Estimated by a model fitted to DFT

4H-SiC, Si-site Sn paired with Si-site Mg | ML-predicted HSE06 (remark: shallow levels aren't counted) | E_CBM - E(+/0): 2.87 eV
beta-Ga2O3 [C2/m, no. 12], Ga-site Sc paired with Ga-site Sc | ML-estimated HSE06 | binding energy (Sc_{Ga}[0] + Sc_{Ga}[0] -> (Sc_{Ga}-Sc_{Ga})[0], energy released on pairing): 0.06 eV
alpha-quartz GeO2 [P3121], Nb on Ge's site next to Ta on Ge's site | ML-estimated HSE06 (remark: shallow levels aren't counted) | E(+/0) - E_VBM: 4.86 eV
α-GaN, interstitial C paired with Ga-site Sn | ML-predicted HSE06 | binding energy (Sn_{Ga}[+] + C_{i}[2+] -> (Sn_{Ga}-C_{i})[3+], energy released on pairing): -1.15 eV